Surrogate-model predictions

## diamond cubic Si in Fd-3m, O on Si's site next to Te on Si's site
surrogate HSE06 results
reaction energy gain for O_Si(0) + Te_Si(+1) → O_Si–Te_Si(+1): 2.38 eV

## zinc-blende InP, single Cr interstitial immediately neighbouring Hf occupying one In site
ML-estimated HSE06 results
binding energy (positive if they attract) (Hf_In(+1) + Cr_i(0) → Hf_In–Cr_i(+1)): 0.21 eV

## sinoite (Si2N2O), Cu_i-Li_i pair
ML-predicted HSE06 results
stabilization energy of the pair in Cu_i(-1) + Li_i(-1) → Cu_i–Li_i(-2): 0.04 eV

## 2H-MoS2 in P63/mmc, one Ge atom in place of a host Mo atom and the Ge_Mo substitutional defect side by side
ML-predicted HSE06 results
pair binding energy for a Fermi level at the valence band's top: 0.01 eV

## HfO2 in Pca21, complex of B substituting for Hf and the O vacancy
estimated HSE06 results
defect-pair binding energy for B_Hf(-3) + v_O(-2) → B_Hf–v_O(-5): 0.57 eV

## 4H-SiC in P63mc, nickel atom at an interstitial site beside substitutional manganese on the carbon sublattice
ML-predicted HSE06 results
binding energy (positive if they attract) (Mn_C(-1) + Ni_i(0) → Mn_C–Ni_i(-1)): 0.98 eV

## zinc-blende GaSb, boron on the gallium site paired with yttrium in place of one gallium atom
ML-estimated HSE06 results
binding energy for E_F pinned at mid-gap: 0.17 eV

## InGaZnO4 in P2/m, lithium substituting for zinc beside iron substituting for indium, an ordered alloy
surrogate HSE06 results
charge-conserving binding energy for Fe_In(0) + Li_Zn(-1) → Fe_In–Li_Zn(-1): 0.01 eV

## HfZrO4 in Pc, Al on Hf's site next to a vacancy of Zr, an ordered alloy
ML-predicted HSE06 results
neutral complex dissociation energy: 1.06 eV

## quartz-type GeO2, Br_O-Se_O pair
ML-predicted HSE06 results
neutral-state association energy: 0.37 eV

## β-Si3N4, Si monovacancy next to the Ca_Si substitutional defect
ML-HSE06 results
fixed-charge binding energy (q = -1): 2.76 eV

## diamond, substitutional silicon on the carbon sublattice beside scandium at a carbon site
ML-HSE06 results
energy lowering upon pairing, Sc_C(-1) + Si_C(0) → Sc_C–Si_C(-1): -2.26 eV

## zinc-blende AlAs, Cd replacing an Al atom paired with Sb substituting for Al
estimated HSE06 results
binding energy of the +1 complex: 0.65 eV

## fluorite CaF2, S at a site normally held by F adjacent to Ti on the Ca sublattice
estimated HSE06 results
reaction energy gain for S_F(-1) + Ti_Ca(+1) → S_F–Ti_Ca(0): 1.71 eV

## wurtzite ZnO in P63mc, aluminum substituting for zinc paired with calcium at a zinc site
ML-estimated HSE06 results
binding energy (positive if they attract) (Al_Zn(+1) + Ca_Zn(0) → Al_Zn–Ca_Zn(+1)): 0.07 eV

## zircon-type HfSiO4, Al on Hf's site next to Ge on Hf's site
estimated HSE06 results
binding energy (positive if they attract) (Al_Hf(-1) + Ge_Hf(0) → Al_Hf–Ge_Hf(-1)): 0.14 eV

## cubic Y2O3, first-neighbour pair formed by Hf on the Y sublattice and the Na_i defect
ML-HSE06 results
charge-conserving binding energy for Hf_Y(-1) + Na_i(0) → Hf_Y–Na_i(-1): 0.36 eV

## hexagonal La2O3, In on La's site next to interstitial Li
surrogate HSE06 results
stabilization energy of the pair in In_La(-2) + Li_i(+1) → In_La–Li_i(-1): 0.67 eV

## α-quartz SiO2, O_Si-Sc_Si complex
ML-predicted HSE06 results
binding energy (positive if they attract) (O_Si(+2) + Sc_Si(0) → O_Si–Sc_Si(+2)): 1.63 eV

## θ-Al2O3 in C2/m, complex of substitutional bromine on the oxygen sublattice and substitutional tin on the aluminum sublattice
surrogate HSE06 results
stabilization energy of the pair in Br_O(+1) + Sn_Al(-1) → Br_O–Sn_Al(0): 1.25 eV

## wurtzite BeO in P63mc, C at a site normally held by Be and a single F interstitial side by side
ML-HSE06 results
defect-pair binding energy for C_Be(-4) + F_i(-1) → C_Be–F_i(-5): -0.17 eV

## zinc-blende ZnS, complex of a vacant S site and an interstitial Cu atom at nearest-neighbour separation
ML-estimated HSE06 results
binding energy (positive if they attract) (v_S(0) + Cu_i(+1) → v_S–Cu_i(+1)): 1.25 eV

## bulk hexagonal BN, nearest-neighbour configuration of I at a site normally held by N and C at a site normally held by B
estimated HSE06 results
binding energy (positive if they attract) (C_B(-1) + I_N(0) → C_B–I_N(-1)): 2.26 eV

## 2H-WSe2, complex of P replacing a Se atom and interstitial Mn
ML-predicted HSE06 results
pair binding energy at total charge 0: 0.81 eV

## zinc-blende GaAs, Cl on As's site next to interstitial H
estimated HSE06 results
reaction energy gain for Cl_As(+2) + H_i(-1) → Cl_As–H_i(+1): 1.6 eV

## rutile SnO2, Fe at a site normally held by Sn adjacent to one Cd atom in place of a host Sn atom
ML-predicted HSE06 results
complex binding energy, Cd_Sn(0) + Fe_Sn(+1) → Cd_Sn–Fe_Sn(+1): 0.83 eV

## rhombohedral LaAlO3, complex of one Sn atom in place of a host Al atom and Mo at a site normally held by La at nearest-neighbour separation
surrogate HSE06 results
binding energy of the +1 complex: 0.17 eV

## bulk 2H-WS2, Fe_W-H_i pair
ML-estimated HSE06 results
binding energy (positive if they attract) (Fe_W(-2) + H_i(+1) → Fe_W–H_i(-1)): 1.61 eV

## wurtzite GaN, Cd atom occupying a Ga site paired with an Y atom occupying a Ga site
ML-estimated HSE06 results
binding energy (attraction positive) for Cd_Ga(+1) + Y_Ga(0) → Cd_Ga–Y_Ga(+1): 0.05 eV

## cubic BAs, Ga on B's site next to Hf on B's site
surrogate HSE06 results
Fermi-level-dependent binding energy at the conduction band's bottom: -0.06 eV

## β-Ga2O3 in C2/m, N-on-O substitution immediately neighbouring Si on the O sublattice
estimated HSE06 results
binding energy (positive if they attract) (N_O(+1) + Si_O(+4) → N_O–Si_O(+5)): 0.78 eV

## zinc-blende ZnSe, P-on-Zn substitution immediately neighbouring interstitial Zn
estimated HSE06 results
complex binding energy, P_Zn(-1) + Zn_i(+2) → P_Zn–Zn_i(+1): 2.02 eV